Estimates, from a fitted model

For each compound: ML-estimated bandgap [eV]; ML-estimated dielectric constant; ML-estimated characteristic Debye temperature [K]; ML-estimated bulk modulus [GPa]
Ca$_{3.98}$Ba$_{0.02}$Co$_6$O$_{13}$ 1.46, 14, 570, 179
NaAlI$_4$O$_{12}$ 4.39, 10, 260, 32.5
HgGd$_3$S$_3$I$_5$ 2.52, 11, 140, 27.4
Li$_2$NdGeIn$_5$S$_{12}$ 2.54, 14, 260, 48.5
CrCoO$_2$ 2.36, 11, 510, 175
AgYS$_2$ 2.59, 14, 240, 61
HfS$_{1.92}$Te$_{0.08}$ 1.57, 27, 230, 38.4
CsCd$_4$Ga$_5$Te$_{11.4}$Se$_{0.6}$ 1.66, 11, 160, 26.4
Sr$_{0.02}$Ba$_{0.98}$Li$_2$GeS$_4$ 3.64, 10, 300, 42.1
Zr$_{0.34}$Ti$_{0.66}$O$_2$ 3.50, 45, 620, 173
Tl$_8$SiS$_6$ 1.54, 26, 110, 19.7
Lu0.86Pr0.14PO4 8.31, 8, 470, 155
SnS$_{1.79}$Se$_{0.21}$ 1.94, 14, 230, 32.6
H$_4$C$_3$Te$_{0.1}$S$_{0.9}$ (Pbca) 2.74, 4.4, 250, 9.4
K3Tl3Ge7Se20 1.99, 13, 160, 20.1
S$_7$Sn$_2$Tl$_6$ 1.81, 27, 130, 18.8
Sr$_{0.25}$Ca$_{0.75}$F$_2$ (Fm-3m) 10.95, 7.1, 460, 78
Na2ZrTeO6 3.64, 23, 580, 138
AlSb$_{0.91}$As$_{0.09}$ (F-43m) 1.60, 12, 300, 58
NiTbF$_6$ 2.54, 6.9, 310, 37.8
PbSn4(AsO4)6 (R-3) 3.75, 10, 370, 64
W$_3$La$_4$Na$_2$O$_{15}$ 3.83, 20, 360, 101
Cs$_2$SnBr$_{3.18}$Cl$_{2.82}$ 3.51, 6.8, 120, 10.5
Ga0.04Sc0.96TlTe2 0.61, 28, 170, 34.2
YVS4 1.56, 12, 290, 58
In$_2$TaPr$_2$RbO$_9$ 3.92, 27, 390, 130
MoSe$_{0.89}$Te$_{1.11}$ 1.17, 16, 230, 44.5
Ni$_3$LiI$_7$ 1.81, 7.5, 130, 17.5
RbDySe4 1.70, 11, 200, 35.5
Sm$_{0.01}$Gd$_{1.99}$SO$_2$ 4.64, 15, 370, 116
Mg$_{0.95}$Cu$_{0.05}$Si$_2$O$_5$ 4.87, 5.7, 680, 118
CuNbMgO$_4$ 2.45, 12, 480, 127